# Properties predicted by machine learning (not first-principles results)

trigonal Nb3SeBr4Cl3 (P3m1) | ML-r2SCAN with spin–orbit coupling | spin-splitting parameter α of the valence band: 0.0809 eV Å
monoclinic MgLi2GeTe4 (C2/c) | ML-r2SCAN+rVV10 and r2SCAN | band strength A of the most intense IR absorption: 441 km/mol
Ba4ZnP7W12 (Pmc21) | ML-DFT (r2SCAN) | imaginary part of the interband dielectric function at 1 eV: 15.9
Si2Ag10Sn3Se15 (Cmm2) | ML-hybrid DFT (HSE06) | high-frequency polarizability α∞: 85 Å³ per formula unit
tetragonal Al6GaSc (P4/mmm) | ML-DFT (r2SCAN) | reflectance R(λ_dip): 73.0 %
Hg2Mg3F10 (C2/m) | ML-DFT (r2SCAN) | high-frequency polarizability α∞: 14.8 Å³ per formula unit
SrSiO3(10-1) covered by trigonal GeO2(10-10) | ML-r2SCAN+rVV10 | shortest nearest-neighbor distance across the interface: 1.75 Å
MgSi2TcO6 (P1) | ML-r2SCAN+U | bulk-to-shear modulus ratio: 2.04